# Approximate values from a learned model for known or invented materials (not simulated directly)

[ML-r²SCAN+rVV10] film of Pm-3m HfRu (100) on P21/m In6S7 (101) (remark: this method failed a lab check): ideal work of separation (W_sep) = 2.96 J m-2